# Values estimated by a neural network for materials that may not exist (not calculations)

Q: What does ML-r2SCAN meta-GGA give for cubic Sc6Al2CZr (space group Fm-3m, no. 225)?
A: The ω_p is 2.09 eV.

Q: What does ML-r2SCAN meta-GGA give for Na2Ru2O7 (space group Ima2)?
A: The ω_p is 1.55 eV.